Machine-learning estimates, not calculations

Re (0001) (P6_3/mmc) on TiAl3 (001) (I4/mmm); surrogate r2SCAN+rVV10; work of interfacial separation 4.61 J m⁻²
P21/m MoTe2(001) on I-42m V3S(110); surrogate r2SCAN+rVV10; work of interfacial separation 1.38 J m⁻²
AlF3 (11-20) (R-3c) on BiInO3 (010) (Pna2_1); surrogate r2SCAN+rVV10; work of interfacial separation 1.19 J m⁻²
P63/mmc Ta4AlC3(0001) on Pm-3m RuAl(111); surrogate r2SCAN+rVV10; work of interfacial separation 5.12 J m⁻²
HfO2 (101) (P4_2/nmc) on SrY2O4 (001) (Pnma); surrogate r2SCAN+rVV10; work of interfacial separation 1.82 J m⁻²
film of Y (0001) on B-terminated TiB2 (0001); surrogate r2SCAN+rVV10 (remark: this method has passed no lab check, and failed one on pairs that react); work of separation (WoS) 5.16 J m⁻²
InGaAs2 (001) (P-4m2) [zincblende (100)] on BaWO4 (001) (I4_1/a); surrogate r2SCAN+rVV10; work of interfacial separation 0.73 J m⁻²
HfSi (210) (Pnma) on NiGe (001) (Pnma); surrogate r2SCAN+rVV10; work of interfacial separation 2.93 J m⁻²
film of Ce (001) on NiGe (111); surrogate r2SCAN+rVV10 (remark: this method has passed no lab check, and failed one on pairs that react); work of separation (WoS) 2.95 J m⁻²
ZrGe2 (010) (Cmcm) on MgGeN2 (010) (Pna2_1); surrogate r2SCAN+rVV10 (remark: this method failed a lab check: work of separation); work of interfacial separation 2.68 J m⁻²
film of AgMg (110) on B-terminated ScB2 (11−21); surrogate r2SCAN+rVV10 (remark: this method has passed no lab check, and failed one on pairs that react); work of separation (WoS) 2.45 J m⁻²
TaIrTe4 (001) (Pmn2_1) on Al (111) (Fm-3m); surrogate r2SCAN+rVV10; work of interfacial separation 0.54 J m⁻²
Ru (0001) (P6_3/mmc) on Y3GaO6 (110) (Cmc2_1); surrogate r2SCAN+rVV10 (remark: this method failed a lab check: work of separation); work of interfacial separation 1.23 J m⁻²
Ru(0001) on LiTaO3(11−20) (lithium niobate structure); surrogate r2SCAN+rVV10 (remark: this method failed a lab check: a work of adhesion's change between two substrates); work of separation (WoS) 1.6 J m⁻²
P-3m1 TiTe2(0001) on C2/m Y2Si2O7(110); surrogate r2SCAN+rVV10 (remark: this method failed a lab check: work of separation); work of interfacial separation 0.37 J m⁻²
Pt(001) on TaC(110) (rock salt structure); surrogate r2SCAN+rVV10 (remark: this method has passed no lab check, and failed one on pairs that react); work of separation (WoS) 4.96 J m⁻²